A fitted model's guesses for real and hypothetical materials:

With ML-DFT-r2SCAN, we obtain for Ni2V2O7 in P21/c an electron band mass of 10.1 m0.